Surrogate-model predictions

W(110) on Ta2O5(110) (B-type pentoxide structure) by ML-predicted r2SCAN+rVV10 (remark: this method failed a lab check: a work of adhesion's change between two substrates) => work of separation 1.65 J m⁻²
Ir(100) on a MgPd(110) substrate by ML-predicted r2SCAN+rVV10 => work of separation 4.02 J m⁻²
Fd-3m NdMg2(111) on P63/mmc Ho(10-11) by ML-predicted r2SCAN+rVV10 => work of separation 2.21 J m⁻²
ZrRu(100) on a Lu(10-11) substrate by ML-predicted r2SCAN+rVV10 => work of separation 5.17 J m⁻²
NbPd3(112) on a BiGaO3(010) substrate by ML-predicted r2SCAN+rVV10 (remark: this method failed a lab check: work of separation) => work of separation 1.49 J m⁻²
P63/mmc Hf(10-11) on Pnma ZrPtGe(001) by ML-predicted r2SCAN+rVV10 => work of separation 4.25 J m⁻²
Nb3Te(100) on an YPt3(100) substrate by ML-predicted r2SCAN+rVV10 => work of separation 4.85 J m⁻²
P4/mbm Mo3B2(100) on C2/m CoGe(100) by ML-predicted r2SCAN+rVV10 => work of separation 4.19 J m⁻²
Pm-3m ScAl3(110) on R32 Ni3Se2(01-12) by ML-predicted r2SCAN+rVV10 => work of separation 1.91 J m⁻²
InP(100) on a SrMg2Bi2(0001) substrate by ML-predicted r2SCAN+rVV10 => work of separation 1.22 J m⁻²
CoAl(110) in contact with HfGeO4(001) (scheelite type) by ML-predicted r2SCAN+rVV10 (remark: this method failed a lab check: a work of adhesion's change between two substrates) => work of separation 1.56 J m⁻²
MgO(100) on a FeF2(001) substrate by ML-predicted r2SCAN+rVV10 => work of separation 1.25 J m⁻²
Fm-3m TaN(100) on P-3m1 Mg3Nb6O11(01-12) by ML-predicted r2SCAN+rVV10 (remark: this method failed a lab check: work of separation) => work of separation 2.28 J m⁻²
NbGa3(101) on a Ba3SnO(100) substrate by ML-predicted r2SCAN+rVV10 => work of separation 1.73 J m⁻²
Sn(110) on an YH2(111) substrate by ML-predicted r2SCAN+rVV10 => work of separation 1.37 J m⁻²
TiGe2(001) on a CuAu(110) substrate by ML-predicted r2SCAN+rVV10 => work of separation 2.4 J m⁻²
Ag2ZnSiS4(010) on a Li3N(11-20) substrate by ML-predicted r2SCAN+rVV10 => work of separation 1.62 J m⁻²
AgAuF4(100) on a TmOI(001) substrate by ML-predicted r2SCAN+rVV10 => work of separation 0.25 J m⁻²
I41/amd YSi2(101) on Fddd RuAl2(101) by ML-predicted r2SCAN+rVV10 (remark: this method failed a lab check: work of separation) => work of separation 2.46 J m⁻²
Ta2C(0001) on a LiPd(10-11) substrate by ML-predicted r2SCAN+rVV10 => work of separation 3.41 J m⁻²
I4/mmm TiGa3(001) on Pm-3m Sc3InN(110) by ML-predicted r2SCAN+rVV10 => work of separation 2.14 J m⁻²
Mg(0001) on a BaNiO3(10-10) substrate by ML-predicted r2SCAN+rVV10 (remark: this method failed a lab check: work of separation) => work of separation 2.33 J m⁻²
KMgF3(110) on a KNbO3(100) substrate by ML-predicted r2SCAN+rVV10 => work of separation 0.48 J m⁻²
TmIn3(110) on a Ta3B2(110) substrate by ML-predicted r2SCAN+rVV10 => work of separation 3.32 J m⁻²
BaO(100) on an AlSb(100) substrate by ML-predicted r2SCAN+rVV10 => work of separation 1.08 J m⁻²
Pm-3m HoTl(100) on P63/mmc Ti(10-10) by ML-predicted r2SCAN+rVV10 => work of separation 3.16 J m⁻²
monoclinic MoTe2(001) on a Nb3S4(10-10) substrate by ML-predicted r2SCAN+rVV10 => work of separation 1.08 J m⁻²
RuSi(110) on a CaZn2As2(10-11) substrate by ML-predicted r2SCAN+rVV10 => work of separation 1.38 J m⁻²
Fm-3m ThN(111) on Pmn21 WTe2(001) by ML-predicted r2SCAN+rVV10 => work of separation 1.75 J m⁻²
V3Ge(110) on a Ta(110) substrate by ML-predicted r2SCAN+rVV10 => work of separation 5.2 J m⁻²
AlGaAs2(001) [zincblende (100)] on a SrSnO3(010) substrate by ML-predicted r2SCAN+rVV10 => work of separation 1.52 J m⁻²
La4Ti3O12(0001) on an YScO3(110) substrate by ML-predicted r2SCAN+rVV10 => work of separation 2.01 J m⁻²